Surrogate-model predictions

At the ML-r2SCAN+rVV10 level, a film of Pm-3m NbIr3(110) on Fm-3m NaCl(110) (remark: this method failed a lab check: work of separation) shows an ideal work of separation (W_sep) of 1.18 J/m2.

At the ML-r2SCAN+rVV10 level, a film of Cmcm TiSi2(001) on P2_1/c HfO2(10-1) (remark: this method failed a lab check: work of separation) shows an ideal work of separation (W_sep) of 1.34 J/m2.

According to ML-r2SCAN+rVV10, a film of P6_3/mmc Ru(10-10) on F-43m ScNiSb(110) (remark: this method failed a lab check: work of separation) has an ideal work of separation (W_sep) of 3.61 J/m2.

According to ML-r2SCAN+rVV10, Pt3Sn(111) on top of La2O3(0001) (remark: this method failed a lab check: a work of adhesion's change between two substrates) has a separation work of 1.15 J/m2.

According to ML-r2SCAN+rVV10, a film of P4_2/mnm CrO2(110) on P6/mmm ThNi2(0001) has an ideal work of separation (W_sep) of 3.81 J/m2.

At the ML-r2SCAN+rVV10 level, a film of R3m CsGeI3(11-20) on P-4m2 InGaAs2(001) [zincblende (100)] shows an ideal work of separation (W_sep) of 0.34 J/m2.

According to ML-r2SCAN+rVV10, a film of P2_1/c MoO2(010) on P6_3mc AlN(11-20) (remark: this method failed a lab check: work of separation) has an ideal work of separation (W_sep) of 1.93 J/m2.

At the ML-r2SCAN+rVV10 level, a film of Fm-3m Pt(111) on Fm-3m Ir2P(110) shows an ideal work of separation (W_sep) of 3.76 J/m2.

According to ML-r2SCAN+rVV10, a film of Pm-3n Cr3Si(100) on I4_1/amd Mo2N(101) has an ideal work of separation (W_sep) of 5.46 J/m2.

At the ML-r2SCAN+rVV10 level, a film of Fm-3m CsF(100) on P6_3/m Si3N4(10-10) shows an ideal work of separation (W_sep) of 1.36 J/m2.

According to ML-r2SCAN+rVV10, R-3m RbErO2(10-14) on P21/m HfSe3(10-1) has an ideal work of separation (W_sep) of 0.58 J/m2.

According to ML-r2SCAN+rVV10, a film of Fm-3m Th(111) on Fm-3m TaN(100) has an ideal work of separation (W_sep) of 2.57 J/m2.

At the ML-r2SCAN+rVV10 level, a film of P6_3/m LaBr3(11-20) on F-43m ScAuSn(100) shows an ideal work of separation (W_sep) of 0.73 J/m2.

At the ML-r2SCAN+rVV10 level, RuAl(110) on top of Sr-terminated SrMoO3(001) (remark: this method has passed no lab check, and failed one on pairs that react) shows a separation work of 1.21 J/m2.

At the ML-r2SCAN+rVV10 level, a film of P6_3/mcm Ti5Si3(10-10) on Cmc2_1 Rb2S3(010) (remark: this method failed a lab check: work of separation) shows an ideal work of separation (W_sep) of 3.3 J/m2.

At the ML-r2SCAN+rVV10 level, Bi(0001) on top of anatase-type TiO2(001) (remark: this method failed a lab check: a work of adhesion's change between two substrates) shows a separation work of 0.34 J/m2.

According to ML-r2SCAN+rVV10, Pm-3n W(100) on Pnma Co2Si(100) has an ideal work of separation (W_sep) of 6 J/m2.

According to ML-r2SCAN+rVV10, Fm-3m Au(100) on Ia-3 Lu2O3(110) (remark: this method failed a lab check: work of separation) has an ideal work of separation (W_sep) of 1.12 J/m2.

According to ML-r2SCAN+rVV10, a film of Pm-3m RuAl(100) on Pnma MgB4(101) (remark: this method failed a lab check: work of separation) has an ideal work of separation (W_sep) of 4.04 J/m2.

At the ML-r2SCAN+rVV10 level, a film of Pm-3m HoTl(100) on F-43m LiAlSi(100) (remark: this method failed a lab check: work of separation) shows an ideal work of separation (W_sep) of 2.56 J/m2.

According to ML-r2SCAN+rVV10, a film of I4/mcm TiSb2(112) on Pm-3m HfIr3(100) has an ideal work of separation (W_sep) of 3.97 J/m2.

According to ML-r2SCAN+rVV10, a film of Pbam Ti9Se2(010) on I4/mmm TiGa3(001) has an ideal work of separation (W_sep) of 2.44 J/m2.

According to ML-r2SCAN+rVV10, a film of C2/m Al2O3(100) on I4/mmm Ba2PbO4(112) has an ideal work of separation (W_sep) of 0.89 J/m2.

According to ML-r2SCAN+rVV10, Fm-3m YSe(100) on Fm-3m LiBr(100) (remark: this method failed a lab check: work of separation) has an ideal work of separation (W_sep) of 0.35 J/m2.